Surrogate-model predictions

## tetragonal Hf2Si (211)/hexagonal CaIn2P2 (0001) stack
estimated r2SCAN+rVV10 results
remark: this method failed a lab check: work of separation
ideal work of separation: 2.28 J m⁻²

## tetragonal Ta3B2 (111)/D03 Fe3Si (111) stack
estimated r2SCAN+rVV10 results
ideal work of separation: 4.78 J m⁻²

## orthorhombic CaBr2 (110)/orthorhombic Ca2Si (100) stack
estimated r2SCAN+rVV10 results
ideal work of separation: 0.49 J m⁻²

## hexagonal VP (10-10)/tetragonal ZrAl3 (001) stack
estimated r2SCAN+rVV10 results
ideal work of separation: 2.64 J m⁻²

## rhombohedral AgScO2 (0001)/orthorhombic SrZnO2 (100) stack
estimated r2SCAN+rVV10 results
ideal work of separation: 1.99 J m⁻²

## hexagonal Ti2GaC (0001)/tetragonal Mo2B (001) stack
estimated r2SCAN+rVV10 results
ideal work of separation: 4.9 J m⁻²

## cubic TmMg (110)/orthorhombic HfSi (110) stack
estimated r2SCAN+rVV10 results
ideal work of separation: 2.65 J m⁻²

## P4/mmm NbIr(100) on P-3m1 TiSe2(0001)
estimated r2SCAN+rVV10 results
ideal work of separation: 2.26 J m⁻²

## orthorhombic ZrSi (010)/monoclinic Ni3Sn4 (001) stack
estimated r2SCAN+rVV10 results
ideal work of separation: 2.25 J m⁻²

## tetragonal Dy2O2Te (101)/rhombohedral Sb2Te3 (0001) stack
estimated r2SCAN+rVV10 results
ideal work of separation: 0.43 J m⁻²

## tetragonal FePt (101)/WC-type MoP (10-10) stack
estimated r2SCAN+rVV10 results
ideal work of separation: 3.37 J m⁻²

## R-3m PdCoO2(01-15) on Pbcm PbO(100)
estimated r2SCAN+rVV10 results
remark: this method failed a lab check: work of separation
ideal work of separation: 1.03 J m⁻²

## MAX-phase Zr2InN (0001)/CaFe2O4-type SrIn2O4 (001) stack
estimated r2SCAN+rVV10 results
remark: this method failed a lab check: work of separation
ideal work of separation: 3.81 J m⁻²

## I4/mcm CoSn2(110) on Pm-3m PrHg(100)
estimated r2SCAN+rVV10 results
ideal work of separation: 2.82 J m⁻²

## Fm-3m HfN(100) on C2/c LuNbO4(110)
estimated r2SCAN+rVV10 results
remark: this method failed a lab check: work of separation
ideal work of separation: 1.51 J m⁻²

## Pd (001) on top of Ta-terminated TaB2 (0001) (aluminium diboride type)
estimated r2SCAN+rVV10 results
remark: this method has passed no lab check, and failed one on pairs that react
ideal work of separation: 5.82 J m⁻²